Estimates for ideal, clean interfaces

Mg$_{2}$Sn(111) with a CoPt(101) overlayer
functional: ML-estimated r²SCAN+rVV10
remark: this method failed a lab check: work of separation
ideal work of separation (W$_{sep}$): 2.21 J m⁻²

ZrTe(10$\bar{1}$0) with an Ir$_{3}$Si(001) overlayer
functional: ML-estimated r²SCAN+rVV10
ideal work of separation (W$_{sep}$): 2.24 J m⁻²

Pnnm NiSb2(101) on I41/amd TbPO4(110)
functional: ML-estimated r²SCAN+rVV10
remark: this method failed a lab check: work of separation
ideal work of separation (W$_{sep}$): 0.36 J m⁻²

NaF(100) with a Mg(0001) overlayer
functional: ML-estimated r²SCAN+rVV10
remark: this method failed a lab check: work of separation
ideal work of separation (W$_{sep}$): 0.23 J m⁻²

SiS$_{2}$(010) with a Zr$_{5}$Te$_{4}$(110) overlayer
functional: ML-estimated r²SCAN+rVV10
remark: this method failed a lab check: work of separation
ideal work of separation (W$_{sep}$): 0.39 J m⁻²

P4/mmm TaRu(101) on Pnma Pt2Ge3(100)
functional: ML-estimated r²SCAN+rVV10
ideal work of separation (W$_{sep}$): 3.49 J m⁻²

CaNb$_{2}$O$_{6}$(010) with a TiAl$_{3}$(112) overlayer
functional: ML-estimated r²SCAN+rVV10
remark: this method failed a lab check: work of separation
ideal work of separation (W$_{sep}$): 1.55 J m⁻²

CsAuCl$_{3}$(112) with a Pd$_{2}$B(010) overlayer
functional: ML-estimated r²SCAN+rVV10
remark: this method failed a lab check: work of separation
ideal work of separation (W$_{sep}$): 1.04 J m⁻²

TlBiTe$_{2}$(0001) with a Zr$_{2}$Ni(110) overlayer
functional: ML-estimated r²SCAN+rVV10
remark: this method failed a lab check: work of separation
ideal work of separation (W$_{sep}$): 2.06 J m⁻²

Pm-3m Ni3Si(110) on R-3m KLaTe2(11-20)
functional: ML-estimated r²SCAN+rVV10
remark: this method failed a lab check: work of separation
ideal work of separation (W$_{sep}$): 1.97 J m⁻²

CaIr$_{2}$P$_{2}$(10$\bar{1}$0) with a Cu$_{15}$Si$_{4}$(100) overlayer
functional: ML-estimated r²SCAN+rVV10
remark: this method failed a lab check: work of separation
ideal work of separation (W$_{sep}$): 2.08 J m⁻²

Pm-3m Fe4N(111) on F-43m InSb(110)
functional: ML-estimated r²SCAN+rVV10
remark: this method failed a lab check: work of separation
ideal work of separation (W$_{sep}$): 2.18 J m⁻²